To the reader: each result here is what a machine-learned model estimates the named functional would give, not a calculation or measurement. Some random noise has been added.

The short answer is that the ML-HSE06 pairwise binding energy for litharge-type SnO containing one S atom in place of a host O atom and P on the O sublattice as nearest neighbours (remark: all defects neutral) is about 0.2 eV.
ML-r2SCAN | a substitutional Al atom at the interface of Cd (hcp) on Si(111) (remark: an idealized interface) | minimum segregation energy (interface minus semiconductor interior, at the most favourable site) | -1.3 eV
Evaluating the impurity-modified work of separation for the Rh(111)/antifluorite-type Li2O(111) interface after the addition of 6.2 O atoms per square nanometre (remark: this method failed a lab check: a work of adhesion's change between two substrates) with ML-r2SCAN+rVV10 gives 0.7 J/m2.
The ML-HSE06 result for the binding energy (separated minus paired, all defects neutral) of a substitutional Mn atom adjacent to the Co_i defect in C (Fd-3m) is 5.0 eV.
For a system consisting of an interface between Zr5Si3 and Ge(110) containing the B-on-Ge substitution (remark: an idealized interface), the ML-r2SCAN dopant segregation energy (best interface site relative to the semiconductor interior, negative if the interface is preferred) is -0.5 eV.
In this work, the trap binding energy (last interstitial only, all species neutral, positive if trapped) for an interstitial Fe atom attached to the Sb3V cluster in silicon at the ML-HSE06 level is 2.0 eV.
Method: ML-HSE06; property: incremental binding energy (separate cluster and interstitial minus the combined complex, all neutral); structure: an extra O atom between lattice sites trapped by a dopant-vacancy complex of composition SV in germanium; value: 1.69 eV.
As for the Na_i defect trapped by a vacant site bordered by two Ge in substitutional positions in Si, the trap binding energy (last interstitial only, all species neutral, positive if trapped) with ML-HSE06 comes out at about 2.54 eV.
Question: For the Re-on-Si substitution and a single S interstitial in adjacent positions in the silicon lattice, what is the pair binding energy (neutral charge states, negative if unbound) in ML-HSE06? Answer: 1.1 eV.
The segregation energy per dopant atom for an extra Cu atom between lattice sites at the amorphous Ga2O3/Si3Ge(001) interface (remark: an idealized interface; a learned potential made the glass), according to ML-r2SCAN, is -0.9 eV.
The interface segregation energy (referenced to the dopant inside the semiconductor, negative if the best interface site attracts it) for substitutional N located at the Si(001)/TiIr3 (relaxed from COD 1523588) boundary (remark: an idealized interface), according to ML-r2SCAN, is about -1.15 eV.
When the Co interstitial and substitutional vanadium on neighbouring sites in silicon (remark: all defects neutral) is treated with ML-HSE06, the binding energy is about 1.1 eV.
System: the Pd(111)/ZrO2(-111) (baddeleyite structure) interface after the addition of an amount of F equivalent to 0.21 ML (remark: not checked against measurements); functional: ML-r2SCAN; relaxed work of separation (impurity left on the energetically preferred surface): 1.1 J/m².
For the nearest-neighbour configuration of the Zn interstitial and an interstitial vanadium atom in germanium, the neutral binding energy (referenced to the two isolated neutral defects, positive if pairing is favoured) expected from ML-HSE06 is about 1.1 eV.
ML-HSE06 puts the binding energy (cost of moving the two defects far apart, all species neutral) for interstitial Au in the first coordination shell of the Ti-on-Zn substitution in ZnO (P63mc) at about 1.28 eV.
[ML-HSE06] The cluster binding energy (isolated neutral vacancy and dopants minus the neutral cluster) for the vacancy-centred Mg3InV cluster in Ge is about 4.3 eV.
